Approximate values from a learned model for known or invented materials

amorphous 45GeO2-36HfO2-19SiO2 (mol%)
functional: ML-r2SCAN with HSE06's shift
remark: a learned potential made the glass; this method failed a lab check
predicted optical band gap (Tauc): 5.3 eV

Sr3WO6 (space group R-3), Ce_Sr
functional: ML-hybrid DFT (HSE06)
remark: further charges may be stable
donor level (0/+) above E_v: 4.3 eV

Fe3Mn (space group Pm-3m)
functional: ML-r2SCAN, quasi-harmonic to first order
direction-averaged linear expansion coefficient α_L(300 K) computed with the r2SCAN functional: 13 ppm/°C

β-AlGaO3/β-Al0.75In0.5Ga0.75O3 interface on a (−201) β-Al1.25In0.5Ga0.25O3 substrate
functional: an ML model of a dielectric-dependent hybrid+SOC
remark: this method failed a lab check
CBO (β-Al0.75In0.5Ga0.75O3 relative to β-AlGaO3): -0.5 eV

InCr7O12 (space group P-1), Cr_i, under the most favorable growth conditions for the defect
functional: ML-r2SCAN with HSE06 band edges
remark: further charges may be stable
defect formation energy with E_F halfway between the VBM and CBM: 3.5 eV

RbKAgAs (space group P2_1/m)
functional: ML-r2SCAN+rVV10
predicted bandgap: 1.4 eV

CuGa (space group P4/mmm), Ga and Cu on each other's sites, charge: 0
functional: ML-DFT (r2SCAN)
formation energy of a pair of neighbouring anti-site defects: 0.7 eV

cubic Ba3SnO(110) grown on orthorhombic Al2TiO5(010)
functional: ML-r2SCAN+rVV10
remark: this method failed a lab check
ideal work of separation (W_sep): 1.0 J m⁻²